{"compound": "amorphous Hf34O32C34 at 2.201 g/cm³", "method": "ML-r²SCAN+rVV10", "remark": "a learned potential made the glass", "elastic modulus [GPa]": 172}
{"compound": "amorphous Fe80B8Hf12", "method": "ML-r2SCAN", "remark": "a learned potential made the glass; the modulus is about 15% above a fully relaxed glass's", "elastic modulus [GPa]": 138}
{"compound": "amorphous Te-Se-As (22 at.% Se and 10 at.% As, balance Te)", "method": "ML-r²SCAN+rVV10", "remark": "a learned potential made the glass", "elastic modulus [GPa]": 18}
{"compound": "amorphous zinc hafnium oxide (Hf/(Zn+Hf) = 0.32)", "method": "ML-r²SCAN+rVV10", "remark": "a learned potential made the glass", "elastic modulus [GPa]": 106}
{"compound": "amorphous Se-Sb-In (19 at.% Sb and 15 at.% In, balance Se)", "method": "ML-r²SCAN+rVV10", "remark": "a learned potential made the glass", "elastic modulus [GPa]": 23}
{"compound": "amorphous Ge-Te-Ga (43 at.% Te and 13 at.% Ga, balance Ge)", "method": "ML-r²SCAN+rVV10", "remark": "a learned potential made the glass", "elastic modulus [GPa]": 38}
{"compound": "amorphous C-Ca (15 at.% Ca, balance C, 3.102 g/cc)", "method": "ML-r²SCAN+rVV10", "remark": "a learned potential made the glass", "elastic modulus [GPa]": 435}
{"compound": "amorphous phosphorus lead oxide (Pb/(P+Pb) = 0.43)", "method": "ML-r²SCAN+rVV10", "remark": "a learned potential made the glass", "elastic modulus [GPa]": 37}
{"compound": "amorphous C-Se (27 at.% Se, balance C, 2.284 g/cc)", "method": "ML-r²SCAN+rVV10", "remark": "a learned potential made the glass", "elastic modulus [GPa]": 143}
{"compound": "amorphous aluminum titanium hafnium oxide (Ti/(Al+Ti+Hf) = 0.33, Hf/(Al+Ti+Hf) = 0.06)", "method": "ML-r²SCAN+rVV10", "remark": "a learned potential made the glass", "elastic modulus [GPa]": 149}
{"compound": "amorphous Se-Te-Sb (39 at.% Te and 14 at.% Sb, balance Se)", "method": "ML-r²SCAN+rVV10", "remark": "a learned potential made the glass", "elastic modulus [GPa]": 18}
{"compound": "amorphous indium hafnium tin oxide (Hf/(In+Hf+Sn) = 0.42, Sn/(In+Hf+Sn) = 0.07)", "method": "ML-r²SCAN+rVV10", "remark": "a learned potential made the glass", "elastic modulus [GPa]": 123}
{"compound": "amorphous Si83Fe17 oxynitride with 64% N", "method": "ML-r²SCAN+rVV10", "remark": "a learned potential made the glass", "elastic modulus [GPa]": 180}
{"compound": "amorphous B51Ca49 oxynitride with 24% N", "method": "ML-r²SCAN+rVV10", "remark": "a learned potential made the glass", "elastic modulus [GPa]": 66}
{"compound": "amorphous Sb-S-Nb (18 at.% S and 12 at.% Nb, balance Sb)", "method": "ML-r²SCAN+rVV10", "remark": "a learned potential made the glass", "elastic modulus [GPa]": 35}
{"compound": "amorphous Te-Si-Ge (26 at.% Si and 8 at.% Ge, balance Te)", "method": "ML-r²SCAN+rVV10", "remark": "a learned potential made the glass", "elastic modulus [GPa]": 18}